Neural-network predictions for possibly hypothetical materials (not calculations):

rhombohedral ordered Sr2PI0.5Br0.5 (R-3m); ML-r²SCAN+rVV10; electron effective mass along c: 0.49 m₀
hexagonal Al1 La3 Mg1 Te7 (P6_3); ML-r²SCAN+rVV10; electron effective mass along c: 0.71 m₀
Tl3CrF6 (R-3m); ML-r²SCAN+U; electron effective mass along c: 0.84 m₀
tetragonal Co1 Cu1 Fr1 Se2 (I-4m2); ML-r²SCAN; electron effective mass along c: 2.77 m₀
orthorhombic Am2 N2 O12 Ta1 Tl1 (Pmmn); ML-r²SCAN; electron effective mass along c: 10.5 m₀
Sr3Bi(BO3)3 (R-3); ML-r²SCAN; electron effective mass along c: 1.75 m₀
BaAgScS3 (Pnma); ML-r²SCAN+rVV10; electron effective mass along c: 1.93 m₀
tetragonal As2 Be2 Ra1 (I4/mmm); ML-r²SCAN; electron effective mass along c: 0.91 m₀